Machine-learning estimates, not calculations

compound; theory; remark; work of separation [J/m^2]
P4/nmm Ta2Se(001) on P4/mmm FePt(001); ML-estimated r2SCAN+rVV10; -; 1.73
orthorhombic RuSb2(010) on cubic CdSe(110); ML-estimated r2SCAN+rVV10; -; 0.93
K(110) in contact with Bi2O3(010); ML-estimated r2SCAN+rVV10; this method failed a lab check: a work of adhesion's change between two substrates; 0.7
La(111) in contact with diamond-type C(001); ML-estimated r2SCAN+rVV10; this method failed its lab check; 3.16
P63/mmc Tb(0001) on R-3m KYS2(10-14); ML-estimated r2SCAN+rVV10; this method failed a lab check: work of separation; 0.96
orthorhombic Ru2Si(010) on orthorhombic Cr3C2(001); ML-estimated r2SCAN+rVV10; -; 5
monoclinic Ni3Sn4(20-1) on rhombohedral RbHoS2(0001); ML-estimated r2SCAN+rVV10; this method failed a lab check: work of separation; 0.43
cubic CoSi2(111) on cubic CoSi(100); ML-estimated r2SCAN+rVV10; -; 3.09